These calculated values have been blurred a little, so none is exact

ZnS (F-43m), migration of interstitial H, zinc-blende, charge -1 | approximate r2SCAN | migration energy (in all three dimensions) 1.14 eV